Machine-learning estimates, not calculations

When Ru4Si3(001) on a MgMoN2(0001) substrate is calculated with surrogate r2SCAN+rVV10 (remark: this method failed a lab check: work of separation), the interfacial work of separation is 2.15 J m-2.
When Ca(001) on BaWO4(001) (scheelite structure) is calculated with surrogate r2SCAN+rVV10 (remark: this method failed a lab check: a work of adhesion's change between two substrates), the interfacial work of separation is 0.83 J m-2.